These calculated values have been blurred a little, so none is exact

When a defect pair of a Zn substitutional on Ga and the N vacancy in GaN is calculated with approximate HSE06, the pairing energy (energy released on pairing) for (Zn_Ga–V_N)^{×} from Zn_Ga′ + V_N^{•} is 1.24 eV. We ran approximate HSE06 on a defect pair of a Ca substitutional on Hf and Cu in an interstitial position in monoclinic HfO2 (remark: the host may rearrange around Ca_Hf(0)) and found that its pairing energy (energy released on pairing) for neutral pair from neutral constituents is 5.85 eV. When a defect pair of an Al substitutional on Si and a C substitutional on N in sinoite (Si2N2O) is calculated with approximate HSE06, the (-1/-2) thermodynamic transition level above the valence band edge is 2.9 eV. We ran approximate HSE06 on Mg on Zn's site next to interstitial H in InGaZnO4 (space group P2/m) (an ordered alloy) and found that its pairing energy (energy released on pairing) for neutral pair from neutral constituents is 0.69 eV. When Ga on Ge's site next to Si on Ge's site in rutile GeO2 (space group P42/mnm) is calculated with approximate HSE06, the pairing energy (energy released on pairing) for (Ga_Ge–Si_Ge)′ from Ga_Ge′ + Si_Ge^{×} is -0.18 eV. When a defect pair of a Ga substitutional on Al and the O self-interstitial in sapphire (Al2O3) is calculated with approximate HSE06, the pairing energy (energy released on pairing) for Fermi energy at mid-gap is 0.12 eV. We ran approximate HSE06 on Ni migration by the interstitial mechanism in YF3 (space group Pnma) (orthorhombic, charge 0) and found that its energy barrier for migration along [0 1 0] is 0.08 eV. We ran approximate HSE06 on a defect pair of a N substitutional on O and a Si antisite on the Hf site in HfSiO4 (space group I4_1/amd) and found that its (+3/+1) thermodynamic transition level above the valence band edge is 2.02 eV. We ran approximate HSE06 on a defect pair of a F substitutional on O and a Ge substitutional on La in hexagonal La2O3 (space group P-3m1) (remark: a level of F_O(0) may be missing) and found that its pairing energy (energy released on pairing) for neutral pair from neutral constituents is 2.29 eV. We ran approximate r2SCAN on migration of the N interstitial in ordered ferroelectric Hf0.5Zr0.5O2 (triply positive) and found that its energy barrier for migration along [1 -1 0] is 1.46 eV. We ran approximate HSE06 on a defect pair of a Zr substitutional on Si and the O vacancy in α-quartz SiO2 and found that its (0/-1) thermodynamic transition level above the valence band edge is 6.92 eV. We ran approximate HSE06 on a defect pair of a F substitutional on O and a N substitutional on O in C-type Sc2O3 and found that its pairing energy (energy released on pairing) for (F_O–N_O)′′ from F_O′ + N_O′ is 0.2 eV.